Machine-learning estimates for real and hypothetical materials.

Task: estimate the ML-r2SCAN with hybrid band edges result for a 4H-SiC channel with an a-Ta0.7P0.3O2.5 dielectric (remark: a learned potential made the glass; this method failed a lab check).
Answer: band offset CBM(insulator) − CBM(semiconductor) 0.94 eV

Q: What does an ML model of the study of a defect (r2SCAN, against HSE06's band edges) give for Ba-site Rb (RbBa) in BaTi5O11 (barium pentatitanate) (#14) (remark: further charges may be stable)?
A: The E_form (mid-gap Fermi level, growth conditions favoring the defect) is 0.70 eV.

Task: estimate the ML-HSE result for the (110) face of AgCoSiO4 (#74) (from the bulk band edges).
Answer: E_vac − E_VBM 6.43 eV

Task: estimate the ML-r²SCAN result for the (221) surface of YNb12In3 (Fm-3m).
Answer: γ_surf 1.95 J m-2

Task: estimate the ML-r²SCAN result for Fe12NiAl3 (Pmmm).
Answer: ΔEf -0.11 eV atom⁻¹

Q: What does ML-HSE06 + SOC give for In0.1875Al0.8125P/Al0.5625Ga0.4375As on AlP(001) (remark: this method failed a lab check)?
A: The band offset VBM(first layer) − VBM(second layer) is -0.77 eV.

Q: What does ML-r2SCAN+rVV10 give for the (1-10) surface of CsCuHfS3 (P-1)?
A: The E_vac − E_VBM is 3.51 eV.

Q: What does ML-r²SCAN give for Nb4Co2Ge5 (#72)?
A: The bulk resistivity at room temperature is 123 micro-ohm cm.

Task: estimate the ML-r²SCAN result for Zr2N2Se (#71).
Answer: me* 0.53 m_0

Task: estimate the ML-HSE result for Sr on Sn's site in ZnSn2O5 (Cmcm) (remark: further charges may be stable).
Answer: (+1/0) defect level above the top of the valence band 0.36 eV

Q: What does ML-r²SCAN give for the (011) face of LaRh2B2 (#70)?
A: The electron work function is 2.86 eV.

Q: What does ML-r²SCAN give for a Nb3In/AlGaN2(0001) Schottky junction?
A: The interface energy E_int is 0.34 J m-2.